* ordered Sn₀.₅Si₀.₅F₃ in Fm-3m, (100) surface, from the bulk band edges: ML-HSE06 IP 8.85 eV
* Ag₆Ge₄Si₄BP₁₃ in I-4, (103) surface, from the bulk band edges: ML-r2SCAN IP 5.10 eV
* Ca₄Gd₄CoO₁₂ in R-3c, (21-31) surface, from the bulk band edges: ML-r2SCAN IP 5.16 eV
* YInSe₃ in Pnma, (210) surface, from the bulk band edges: ML-HSE06 IP 6.14 eV
* magnesium telluride in Cmc2₁, (010) surface, from the bulk band edges: ML-HSE06 IP 6.43 eV
* SrIn₃O₅(OH) in Pna2₁, (110) surface, from the bulk band edges: ML-r2SCAN IP 5.97 eV
* LiAlS2 in R-3m, (0001) surface, from the bulk band edges: ML-r²SCAN+rVV10 IP 4.10 eV
* FePtCl6 in R-3, (0001) surface, from the bulk band edges: ML-HSE06 IP 7.83 eV
* RbRuV₂O₇ in P2/c, (11-2) surface, from the bulk band edges: ML-HSE06 IP 6.41 eV
* Be₂SnO₄ in Cmmm, (111) surface, from the bulk band edges: ML-r2SCAN IP 7.34 eV
* Mg3FeInN4 in Cmc21, (110) surface, from the bulk band edges: ML-r2SCAN IP 4.30 eV
* Ca₂Zr₇O₁₆ in R-3, (0001) surface, from the bulk band edges: ML-r2SCAN IP 6.68 eV
* Ag₂V₂Te₃ in P6₃/mmc, (21-30) surface, from the bulk band edges: ML-HSE06 IP 5.05 eV
* Ba₆N₃HBr₂ in P-3m1, (01-12) surface, from the bulk band edges: ML-r²SCAN+rVV10 IP 2.58 eV
* KSc5S8 in C2/m, (010) surface, from the bulk band edges: ML-r2SCAN IP 5.61 eV
* Ba9Sr3Sn4O4 in R3m, (21-31) surface, from the bulk band edges: ML-r2SCAN IP 2.16 eV
* gallium tantalate in Pbcn, (010) surface, from the bulk band edges: ML-r2SCAN IP 7.33 eV
* AgCrO₄ in C2/m, (110) surface, from the bulk band edges: ML-HSE06 IP 7.93 eV
* Na₃HfNbSi₃O₁₂ in Pnma, (210) surface, from the bulk band edges: ML-r2SCAN IP 7.16 eV
* SrNbF₆ in C2/m, (001) surface, from the bulk band edges: ML-r2SCAN IP 4.29 eV
* LiLa₇Ta₇IO₃₂ in P1, (-111) surface, from the bulk band edges: ML-HSE06 IP 7.45 eV
* ordered Sc₀.₇₅Ga₀.₂₅N in R3m, (0001) surface, from the bulk band edges: ML-r2SCAN IP 4.61 eV
* Na2NpSe3 in C2/m, (40-1) surface, from the bulk band edges: ML-r²SCAN+rVV10 IP 5.04 eV
* PdTe₂O₅ in C2/c, (100) surface, from the bulk band edges: ML-r²SCAN+rVV10 IP 4.88 eV
* Sr₃Mn₂O₇ in Cmc2₁, (100) surface, from the bulk band edges: ML-HSE06 IP 4.58 eV
* Ga3GeSe2 in P-1, (001) surface, from the bulk band edges: ML-r²SCAN+rVV10 IP 4.97 eV
* K₂AgIrBr₆ in P-3m1, (01-12) surface, from the bulk band edges: ML-HSE06 IP 6.36 eV
* Sc2Al3Ga3O12 in C2/c, (11-1) surface, from the bulk band edges: ML-HSE06 IP 8.15 eV
* Sc₄Ge₃O₁₂ in P-1, (100) surface, from the bulk band edges: ML-r2SCAN IP 7.34 eV
* KCdBSe3 in Cc, (110) surface, from the bulk band edges: ML-HSE06 IP 5.47 eV
* Na6SCl4 in P4/mnc, (111) surface, from the bulk band edges: ML-r²SCAN+rVV10 IP 4.27 eV
* Mg₂TiS₄ in Pbam, (100) surface, from the bulk band edges: ML-HSE06 IP 6.75 eV